Values estimated by a neural network for known or invented materials.

formula; space group; case; theory; IP [eV]
Rb3AgZrO4; P2_1/c, No. 14; (100) surface plane, from the bulk band edges; ML-HSE; 3.99